Surrogate-model predictions

Task: estimate the ML-predicted DFT-HSE06 result for a complex of Se incorporated on the O sublattice and S incorporated on the O sublattice (Se_O–S_O) in alpha-Al₂O₃ [R3̄c].
Answer: complex binding energy (S_O²⁺ + Se_O⁺ ⇌ (S_O-Se_O)³⁺, energy released on pairing) 0.76 eV